## amorphous As64Ga32Ta4 oxide
ML-DFT-r2SCAN results
remark: a learned potential made the glass
total dielectric constant (electronic + ionic): 9

## NiGaO2 in P-1
ML-r2SCAN, quasi-harmonic to first order results
average linear CTE at 300 K (r2SCAN): 8 ppm/K

## non-crystalline Sn–In–Zn–O (23.9 at.% Sn, 9.3 at.% In, 2.5 at.% Zn and 64.3 at.% O)
ML-DFT-r2SCAN results
remark: a learned potential made the glass
total dielectric constant (electronic + ionic): 15

## P-3m1 PdTe2(0001) on P2/c ScTaO4(110), fit 2
ML-r2SCAN+rVV10 with HSE06 band edges results
remark: this method failed a lab check
electron injection barrier: 2.6 eV

## Ru in P63/mmc, dilute Si dopant
ML-DFT-r2SCAN results
ΔH_sol (elemental solute reference): -0.5 eV

## Y2Au on InP(001)
ML-r2SCAN with HSE06 band edges results
remark: this method failed a lab check
electron injection barrier: 0.0 eV

## LiErMo2O8 in I-4
ML-r2SCANh results
ε(0): 13

## Mg4Ti3FeN8 in R-3m
ML-DFT-r2SCAN results
formation energy from the elements: -1.3 eV per atom

## ZrTa2N in P4/nmm, (100) surface
ML-DFT-r2SCAN results
E_vac − EF: 3.6 eV

## Fm-3m SrO(100) on Fm-3m RbF(100)
ML-r2SCAN+rVV10 results
remark: this method failed a lab check
W_sep: 0.3 J/m²

## TbGeO2 in R-3m, (01-18) slab
ML-DFT-r2SCAN results
surface energy σ: 0.7 J/m²

## Sc4CrNiPt4 in P2/m
ML-DFT-r2SCAN results
rigidity modulus: 45 GPa